Estimates, from a fitted model

Columns: ML-estimated ε_0; ML-estimated band gap [electronvolts]
RbEuCl3 | 6.3 3.0
PZn2ClO7 | 6.9 6.4
Sc2V3H3O9 | 13.4 1.9
Sr2AlNb0.02Ta0.98La0.036O6.054 | 21.5 4.6
BeDyCO4(ORb) (P21/c) | 9.3 5.9
CsHoNb2O7 | 46.5 3.7
Li2Zr4O9 | 18.9 5.4
NaTa3(TeO6)2 | 35.4 4.1